Values estimated by a neural network for possibly hypothetical materials (not simulated directly):

ML-r2SCAN shifted to the HSE06 gap predicts that BiV2Ti2P2S4O10 in P2_1, No. 4 has a long-wavelength refractive-index anisotropy of 0.155.
ML-r²SCAN gives GaBF4 in I-42m, No. 121 a m*_DOS,h of 7.0 m₀.
ML-r2SCAN+rVV10 predicts that CuONaI in P4_12_12, No. 92 has a maximum local moment m_max of 0.51 μB.
ML-r2SCAN with spin–orbit coupling predicts that HfZrPd2Sn2 in Pm has an E_g (r2SCAN+SOC) of 0.48 eV.
ML-r²SCAN predicts that Pd6WTi in P-6m2, No. 187 has a DOS at E_F with SOC of 0.561 per eV per atom.
ML-r2SCAN+rVV10 predicts that Ba2CuAg4Pt2 in Cc has an unscreened plasma energy of the conduction electrons of 3.44 eV.
ML-r2SCAN+rVV10 gives Cs2SI4 in P3c1, No. 158 a m*_DOS,h of 6.8 m₀.
ML-r²SCAN gives PdIn7Sr2 in P-4m2, No. 115 a wavelength of the dip in reflectivity of 542 nm.
ML-r²SCAN predicts that Rh3W2 in I4/mmm, No. 139 has a reflectivity for light of wavelength 650 nm of 65.7 %.
ML-r²SCAN predicts that Na3FeSc2Ir2O9 in P63/mmc has a D_calc of 6.31 g/cm^3.
ML-r²SCAN predicts that Na2Ca2C3O9 in R3, No. 146 has a valence-band hole effective mass within the ab plane of 9.1 m₀.
ML-r²SCAN predicts that Sr2CuAg7Ir2Cl16F8 in P2/m has a cohesive energy E_c of 3.30 eV/atom.
ML-r²SCAN gives CaYSn2 in Amm2 a reflectance at the dip of 39.5 %.
ML-r2SCAN+rVV10 with HSE06 band edges gives a trigonal Sc2C(0001) contact on tetragonal BaSrTi2O6(110) [perovskite (100)] (remark: this method failed a lab check) a Φ_Bp of 3.23 eV.
ML-r2SCAN with HSE06's shift predicts that amorphous Ta54Ge31H10N5 (ρ = 2.238 g/cm³) (remark: a learned potential made the glass; this method failed a lab check) has an optical constant n at 633 nm of 2.68.
ML-r²SCAN gives a (1 1 0)-oriented CoMn13Si13 surface in P4/mmm, No. 123 a mean tensile surface stress (τ_11 + τ_22)/2 of 2.72 N/m.